# Predictions of a model fitted to DFT (not first-principles results)

[an ML model of a dielectric-dependent hybrid + SOC] β-Ga1.5In0.5O3/β-In0.25Al0.75GaO3 heterojunction on β-In0.5Ga1.5O3(010) (remark: this method failed a lab check): hole barrier from the first layer into the second layer = -0.04 eV